{"compound": "Ca₂VGeTe₂Pt₂O₁₆", "space_group": "P-1", "method": "ML-r2SCAN+U", "static dielectric constant": 13}